TiNiZn (Pnma), Ni and Ti on each other's sites, charge: 0
functional: ML-r2SCAN meta-GGA
antisite pair formation energy (nearby sites): 1.50 eV

N₃₆Na₁₁Zr₂₄ (P3̄1m)
functional: ML-r2SCAN meta-GGA
estimated band gap Eg: 0.00 eV

Ga₄Mn₃Sc₄Zn (P6̄2m)
functional: ML-DFT (PBEsol)
bulk resistivity at room temperature: 90 μΩ cm

Ti₃Al(101̄0)/KHoS₂(0001)
functional: ML-r2SCAN+rVV10 with HSE06 band edges
remark: this method failed a lab check; 4f levels left out
electron barrier height: 2.88 eV